Estimated by a model fitted to DFT

cubic yttrium(III) oxide [Ia3̄, no. 206], O–Co defect pair (Oᵢ–Coᵢ)
functional: estimated DFT-HSE06
binding energy E_b ((Coᵢ–Oᵢ)[0] from Coᵢ[2+] + Oᵢ[2-], isolated defects minus complex): 1.53 eV

cubic Sc2O3 [Ia-3], In on Sc's site next to interstitial Fe
functional: ML-predicted DFT-HSE06
remark: shallow levels aren't counted
(2+/+) charge transition level above the VBM: 2.52 eV

α-quartz SiO2 [P3221], Ga on Si's site next to Te on O's site
functional: ML-DFT-HSE06
binding energy E_b ((Ga_{Si}–Te_{O})[3+] from Ga_{Si}[+] + Te_{O}[2+], isolated defects minus complex): 4.66 eV

beta-gallia [C2/m, no. 12], Mg–Lu defect pair (Mg_{Ga}–Lu_{Ga})
functional: ML-predicted DFT-HSE06
binding energy E_b (Fermi level at the host's own trapped hole's level, isolated defects minus complex): 0.22 eV

magnesia, Fe–Cu defect pair (Feᵢ–Cuᵢ)
functional: ML-predicted DFT-HSE06
remark: shallow levels aren't counted
(4+/3+) charge transition level above the VBM: 1.69 eV

ordered Hf₀.₅Zr₀.₅O₂ [Pc, no. 7], La–Ca defect pair (La_{Hf}–Ca_{Hf}), an ordered alloy
functional: ML-DFT-HSE06
remark: shallow levels aren't counted
(-/3-) charge transition level above the VBM: 1.46 eV

wurtzite ZnO [P63mc], Re on Zn's site next to Y on Zn's site
functional: ML-DFT-HSE06
remark: shallow levels aren't counted
(2+/+) charge transition level above the VBM: 2.37 eV

CdTe [F-43m], Sn migration by the vacancy mechanism, zinc-blende, on Cd's site, paired with a vacancy of Cd, charge 0
functional: ML-DFT-r2SCAN
migration barrier: 1.77 eV